Surrogate-model predictions

a TbMg(110) (Pm-3m)/Sr$_2$B$_2$O$_5$(001) (P2$_1$/c) junction was studied in ML-estimated r²SCAN+rVV10 (remark: this method failed a lab check: work of separation), where its work of separation equals 1.13 J m⁻².
Within ML-estimated r²SCAN+rVV10, a TaN(100) (Fm-3m)/La$_2$BiO$_2$(101) (I4/mmm) junction is found to have a work of separation of 1.29 J m⁻².
Within ML-estimated r²SCAN+rVV10, I41/amd MoB(001) on P4/mbm Hf3Si2(100) is found to have a work of separation of 4.03 J m⁻².
a CoPt(100) (P4/mmm)/Ti$_2$N(210) (P4$_2$/mnm) junction was studied in ML-estimated r²SCAN+rVV10, where its work of separation equals 4.59 J m⁻².
Within ML-estimated r²SCAN+rVV10, a KDyS$_2$(10-14) (R-3m)/Nb$_2$O$_5$(100) (C2/c) junction is found to have a work of separation of 0.73 J m⁻².
Within ML-estimated r²SCAN+rVV10, an Ag$_3$Sn(001) (Pmmn)/Sm$_2$O$_2$Se(01-11) (P-3m1) junction (remark: this method failed a lab check: work of separation) is found to have a work of separation of 0.66 J m⁻².
a RhTe(10-11) (P6$_3$/mmc)/Mo(111) (Im-3m) junction was studied in ML-estimated r²SCAN+rVV10, where its work of separation equals 3.87 J m⁻².
the Ti-terminated tetragonal perovskite-structured PbTiO$_3$(100)/Nb(110) interface was studied in ML-estimated r²SCAN+rVV10 (remark: this method failed a lab check: a work of adhesion's change between two substrates), where its work of separation equals 2.52 J m⁻².
a VRh$_3$(111) (Pm-3m)/Zn(0001) (P6$_3$/mmc) junction was studied in ML-estimated r²SCAN+rVV10, where its work of separation equals 3.65 J m⁻².
Within ML-estimated r²SCAN+rVV10, Pm-3m YbIn(110) on R-3c LaAlO3(10-14) (remark: this method failed a lab check: work of separation) is found to have a work of separation of 1.7 J m⁻².
Within ML-estimated r²SCAN+rVV10, Cmc21 BaMgF4(010) on Pnma SrSnO3(001) is found to have a work of separation of 0.99 J m⁻².
a V$_3$B$_2$(100) (P4/mbm)/CaF$_2$(110) (Fm-3m) junction was studied in ML-estimated r²SCAN+rVV10 (remark: this method failed a lab check: work of separation), where its work of separation equals 1.56 J m⁻².
Within ML-estimated r²SCAN+rVV10, a RuO$_2$(101) (P4$_2$/mnm)/Tl(10-10) (P6$_3$/mmc) junction is found to have a work of separation of 1.09 J m⁻².
a Mg(10-10) (P6$_3$/mmc)/Ba$_3$P$_{14}$(010) (P2$_1$/c) junction was studied in ML-estimated r²SCAN+rVV10 (remark: this method failed a lab check: work of separation), where its work of separation equals 0.63 J m⁻².
a MnGa(001) (P4/mmm)/V$_2$B$_3$(010) (Cmcm) junction was studied in ML-estimated r²SCAN+rVV10, where its work of separation equals 4.48 J m⁻².
Within ML-estimated r²SCAN+rVV10, a Ti$_2$GaN(0001) (P6$_3$/mmc)/BN(111)A (F-43m) junction (remark: this method failed a lab check: work of separation) is found to have a work of separation of 4.96 J m⁻².